# Surrogate-model predictions for known or invented materials

When Fm-3m Ag(100) on Pmc21 AlGaN2(010) [wurtzite (10-10)], fit 3 is calculated with ML-r²SCAN+rVV10 (remark: this method failed a lab check), the W_sep is 1.5 J/m².
When amorphous Al2O3-SiO2-Y2O3 (34.7 mol% SiO2 and 7.4 mol% Y2O3, balance Al2O3) is calculated with ML-r²SCAN (remark: a learned potential made the glass), the estimated bandgap with tail states is 4.4 eV.
When amorphous Nb79Ni21 oxide is calculated with ML-r²SCAN+rVV10 (remark: a learned potential made the glass), the elastic modulus (E) is 72 GPa.
We ran ML-r²SCAN on F2 Ga4 O3 Zr3 [R3m] and found that its electrical resistivity at 300 K is 60 μΩ-cm.
We ran ML-r²SCAN on RuIr3P3 [Pnma] and found that its shear modulus is 102 GPa.
When the (20-1) surface plane of C2 Ir3 O1 [C2/m] is calculated with ML-GGA-PBEsol, the E_surf is 1.4 J/m².
We ran ML-r²SCAN on a neutral magnesium monovacancy (V_Mg) in magnesium tin oxide (MgSnO3) [C2/c] (Mg-rich limit) and found that its formation energy is 10.0 eV.
When the SrHfO3/LaSc0.25In0.75O3 heterojunction, strained to LaScO3 (001) is calculated with an ML model of a dielectric-dependent hybrid + spin-orbit coupling (remark: this method failed a lab check), the valence band offset Ev(SrHfO3) − Ev(LaSc0.25In0.75O3) is -0.6 eV.
When the (110) surface plane of Ba-Y-In compound BaY2In2 [P4/mbm] is calculated with ML-RPBE, the hydrogen adsorption energy calculated with the RPBE functional is -0.7 eV.
When 1L-MoSSe (S side down)/TiC(100) is calculated with ML-r²SCAN+rVV10, the work of separation without relaxation is 0.5 J/m².
When boron replacing magnesium (B_Mg) in rubidium magnesium iron oxide (RbMg2FeO6) [R-3] is calculated with an ML model of the study of a defect (r²SCAN, against HSE06's band edges) (remark: further charges may be stable), the energy of formation of the defect with the Fermi energy at the gap centre, in the growth limit that favours it is 0.9 eV.
When hexagonal TaSi2(0001)/tetragonal SnO2(100) is calculated with ML-r²SCAN+rVV10 (remark: this method failed a lab check), the W_sep is 2.5 J/m².
When ruthenium replacing antimony (Ru_Sb) in titanium cobalt antimonide (TiCoSb) [F-43m] (under the most favorable growth conditions for the defect) is calculated with ML-r²SCAN with HSE06 band edges (remark: further charges may be stable), the formation energy for EF in the middle of the band gap is 2.8 eV.
When the (131) surface plane of Sr-Pd-Sn compound Sr3Pd2Sn7 [Cmmm] is calculated with ML-r²SCAN, the work function Φ is 3.7 eV.
We ran ML-r²SCAN on the (011) surface plane of uranium niobium carbide (U3NbC4) [P2/c] and found that its work function Φ is 2.5 eV.
We ran ML-r²SCAN+rVV10 with HSE06 band edges on C on As's site in LaAs2 [P21/c] (in the growth that favours it most) (remark: further charges may be stable) and found that its formation energy for EF in the middle of the band gap is 3.5 eV.
We ran ML-r²SCAN+rVV10 on the (110) surface plane of bismuth titanium oxide (Bi2Ti2O7) [P41212] and found that its ionisation energy is 6.0 eV.
We ran ML-r²SCAN on amorphous Si0.53N0.47 (2.380 g/cc) (remark: a learned potential made the glass) and found that its ε(0) is 10.
We ran ML-HSE on cobalt replacing magnesium (Co_Mg) in C5 Ga2 Mg3 N10 [I-4m2] (remark: further charges may be stable) and found that its E(0/-1) - E_VBM is 3.7 eV.
When amorphous SiO2-Y2O3-MgO (16.6 mol% MgO and 10.5 mol% Y2O3, balance SiO2) is calculated with ML-r²SCAN (remark: a learned potential made the glass), the estimated bandgap with tail states is 4.6 eV.
When Mg3SbN [P3m1] (temperature: 300) is calculated with ML-r²SCAN+rVV10, the isotope-pure κph at T = 300 K, averaged over directions (BTE, r2SCAN) is 4 W m-1 K-1.
We ran ML-r²SCAN and r²SCAN+rVV10 on ordered Cs0.5Na0.5Ge0.5Si2.5As3 [P21/m] and found that its static k value is 10.
When AgGaO2 [P2/m] is calculated with ML-r²SCAN, the K0 is 146 GPa.
When the (113) surface plane of Ca-Tl-In compound Ca2TlIn [P4/mmm] is calculated with ML-r²SCAN, the work function Φ is 3.2 eV.
When Pb3SnO5 [Cmcm] is calculated with ML-r²SCAN+rVV10 (remark: without LO-TO splitting), the highest optical phonon frequency at Γ is 640 1/cm.
We ran ML-r²SCAN+rVV10 with HSE06 band edges on Co on Cd's site in RbCdH3 [P63/mmc] (in the growth that favours it most) (remark: further charges may be stable) and found that its formation energy for EF in the middle of the band gap is 1.3 eV.
When the (111) surface plane of cobalt zinc nitride (Co3Zn2N) [Cmmm] is calculated with ML-RPBE, the HCOO adsorption energy (RPBE) is -1.2 eV.
When the Al0.6875Ga0.3125As0.5Sb0.5/Cd0.8125Mg0.1875S heterojunction, strained to InP (001) is calculated with ML-HSE06 + spin-orbit coupling (remark: this method failed a lab check), the conduction band offset Ec(Cd0.8125Mg0.1875S) − Ec(Al0.6875Ga0.3125As0.5Sb0.5) is -0.9 eV.
We ran ML-r²SCAN on magnesium zinc platinum oxide (MgZnPtO4) [Imma] and found that its average electron effective mass is 0.6 m₀.
When amorphous Hf51Cr49 oxide is calculated with ML-r²SCAN+rVV10 (remark: a learned potential made the glass), the elastic modulus (E) is 80 GPa.
When a neutral arsenic monovacancy (V_As) in cerium magnesium nickel arsenide (CeMg21NiAs8) [Pnnm] (As-rich limit) is calculated with ML-r²SCAN, the formation energy is 3.5 eV.
When the K0.5Ag0.5Ta0.5Nb0.5O3/SrHfO3 heterojunction, strained to Ba0.5Pb0.5ZrO3 (001) is calculated with an ML model of a dielectric-dependent hybrid + spin-orbit coupling (remark: this method failed a lab check), the conduction band offset Ec(SrHfO3) − Ec(K0.5Ag0.5Ta0.5Nb0.5O3) is 2.6 eV.